# Estimates from a network trained on simulations for materials that may not exist (not calculations)

- YGa0.25Sc0.75O3/CaHf0.5Ti0.5O3 on K0.5Ag0.5NbO3(001): an ML model of a dielectric-dependent hybrid with spin–orbit coupling (remark: this method failed a lab check) hole barrier from YGa0.25Sc0.75O3 into CaHf0.5Ti0.5O3 0.2 eV
- a-La0.8Ba0.2O1.4 deposited on InP: ML-r2SCAN with hybrid band edges (remark: a learned potential made the glass; this method failed a lab check) conduction band discontinuity (barrier for electrons) 2.3 eV
- Si(111)/Nb4N5 interface, with segregated In: ML-r2SCAN with HSE06 band edges (remark: this method failed a lab check) ΦBn 0.5 eV
- Ca2Ir4InGe3 in P-4m2: ML-r²SCAN unscreened plasma frequency 3.8 eV
- Al0.375Ga0.625As/InP on MgSe(110): ML-HSE06 with spin–orbit coupling (remark: this method failed a lab check) electron barrier from Al0.375Ga0.625As into InP -0.1 eV
- Y6Si4PbO19 in Pnma: ML-r²SCAN bulk modulus K 135 GPa
- amorphous SiO2/HfO2 with an oxide layer of 75% Ti and 25% Ca: ML-r²SCAN (remark: a learned potential made the glass; this method failed a lab check; the HfO2 is largely crystalline) gate threshold voltage shift -0.27 V
- LiAsP2O7 in C2: ML-r²SCAN electron effective mass 1.8 m_e